hexagonal Ti2Co3Si [P6_3/mmc] by ML-r2SCAN => unscreened plasma energy of free electrons 3.30 eV
hexagonal U2AsO [P6_3/mmc] by ML-r2SCAN+rVV10 => volume 19.8 Å³ per atom
HfCo2NiPd15 [Cmcm] by ML-r2SCAN => least unscreened plasma energy over polarisations 3.59 eV
cubic Sr27O26Te [Fm-3m] by ML-HSE06 => refractive index 1.85
amorphous Sn25.5In5.2Ga4.2O65.1 by ML-r2SCAN+rVV10 (remark: a learned potential made the glass) => mean bond length 2.064 Å
CsPdGaO4 [Imma] by ML-r2SCAN => r2SCAN gap without the coupling 1.53 eV
orthorhombic Er2V3Fe6Mo9Pt2 [Cmcm] by ML-r2SCAN => cohesive energy with spin-orbit coupling 5.21 eV/atom
tetragonal LiCuIn2Se4 [I-4], at 300 kelvin by ML-r2SCAN => lattice thermal conductivity 5.6 W/(m K)
monoclinic Sr6PdAg2Au [P2_1/c] by ML-r2SCAN => resistivity times mean free path 40.3 ×10⁻¹⁶ Ω m²
monoclinic Ca3RhN3 [P2_1/c] by ML-r2SCAN => magnetic moment 0.001 μB per atom
tetragonal Cs10Po3Ir2I12Cl18 [I4/m] by ML-r2SCAN+U+rVV10 => vibrational free energy (298 K) -69 meV/atom
K2Te2 [P1] by ML-r2SCAN+rVV10 => highest phonon frequency 172 cm-1